Estimated by a model fitted to DFT

## MnO(100)/YInO3(10-10)
estimated r2SCAN+rVV10 results
interfacial work of separation: 1.5 J/m²